Estimated by a model fitted to DFT

crystal & functional & remark & work of separation [J m⁻²] \\
\hline
TaN(10-10) [P-6m2]/Li2S(110) [Fm-3m] interface & estimated r2SCAN+rVV10 & this method failed a lab check: work of separation & 0.66 \\
Ti2O(01-11) [P-3m1]/SrPd5(10-10) [P6/mmm] interface & estimated r2SCAN+rVV10 & - & 4.12 \\